CaPdCuGa in P63mc | ML-DFT (r2SCAN) | reflectance (450 nm): 44.7 %